Estimates, from a fitted model

# ML-estimated refraction index; ML-estimated microhardness [GPa]; ML-estimated enthalpy of formation [eV/atom]; ML-estimated band gap energy [electron volts]
K2CaF4: 1.37 0.71 -3.5 10.53
Ca3MgSiBr2O11: 1.69 5.0 -2.1 5.17
Ca2BaGe2O7: 1.75 5.1 -2.8 5.03
Mg(NO3)2: 1.56 1.1 -1.0 4.66
EuP2H2O7: 1.60 4.5 -2.4 3.38
BaAlB3O7: 1.64 8 -3.0 5.29
Ba3Ga2Si3O12: 1.74 9 -3.1 5.59
MnTeNaO4: 1.83 4.1 -1.7 2.79
Zn4InAgTe4Se2: 2.79 1.7 -0.55 1.46
NaH6ClO7: 1.44 0.74 -0.8 7.60
NaMg4P3: 2.78 3.8 -0.78 1.98
AlGe2HO6: 1.70 9 -2.2 5.69
Cs6Nd7Sb6AsO25: 1.93 3.6 -2.5 3.49
Mg4Ga6Hg3Ge2C6: 3.52 4.6 0.04 1.16
Dy4Br2O5: 1.96 4.1 -3.6 5.41
Tl2WBr6: 2.35 0.8 -0.80 1.61
Cu3Cr2(SiO4)3 (No. 230): 2.03 15 -2.3 2.62
Al2Mo3S12: 2.54 2.0 -0.70 1.87
BaV4MoO14: 2.16 4.4 -2.4 2.20
Cs2Ag2B7.5Al2.5O17: 1.59 6.5 -2.6 4.31
Ag3As2F13: 1.46 1.1 -1.9 4.55
BaSi2TeO8: 1.67 5.6 -2.6 4.50
RbIn(SiO3)2: 1.67 7.1 -2.7 5.14
Sr2CBr2O3 (P4/mbm): 1.72 1.5 -2.5 5.54